According to ML-r²SCAN+rVV10 with HSE06 band edges, ruthenium (0001)/Ti-terminated calcium titanate (010) (orthorhombic perovskite structure) has an electron barrier of 0.59 eV.
At the ML-r²SCAN level, Sc4Ir2Sm (space group R-3m) shows a bulk modulus of 91 GPa.
According to ML-r²SCAN, the (01-12) surface of Ge3C3Sb2 (space group P-3m1) has a work function of 4.58 eV.
According to ML-r²SCAN on a learned potential's paths, Zr diffusing interstitially in CrZr₁₅O₆N₁₈ (space group R3, rhombohedral) (ion charge: 1, path: the easiest) has a migration barrier of 2.11 eV.